Estimated by a model fitted to DFT

Q: What does ML-predicted r2SCAN+rVV10 give for P6/mmm ThNi2(0001) on top of I4/m Hf5Te4(110)?
A: The ideal work of separation (W_sep) is 2.3 J m-2.

Q: What does ML-predicted r2SCAN+rVV10 give for Pm-3m YB6(111) on top of Pm-3m PaIr3(111)?
A: The ideal work of separation (W_sep) is 4.8 J m-2.

Q: What does ML-predicted r2SCAN+rVV10 give for P6_3/mmc MnTe(10-12) on top of P4/mmm Ca3BN3(110)?
A: The ideal work of separation (W_sep) is 0.9 J m-2.

Task: estimate the ML-predicted r2SCAN+rVV10 result for Fm-3m Co2MnGa(110) on P-421c Pd4S(100).
Answer: ideal work of separation (W_sep) 3.8 J m-2

Q: What does ML-predicted r2SCAN+rVV10 give for Im-3m Ra(110) on I-42d ZnGeAs2(110) (remark: this method failed a lab check: work of separation)?
A: The ideal work of separation (W_sep) is 1.5 J m-2.

Task: estimate the ML-predicted r2SCAN+rVV10 result for Pm-3m HoMg(110) on I4/mmm Ba4As2O(101) (remark: this method failed a lab check: work of separation).
Answer: ideal work of separation (W_sep) 1 J m-2

Task: estimate the ML-predicted r2SCAN+rVV10 result for Pm-3m HoHg(111) on top of P4_2/mnm CoGa3(111).
Answer: ideal work of separation (W_sep) 2.7 J m-2

Task: estimate the ML-predicted r2SCAN+rVV10 result for Fm-3m YSb(100) on top of Fddd TiSi2(111).
Answer: ideal work of separation (W_sep) 1 J m-2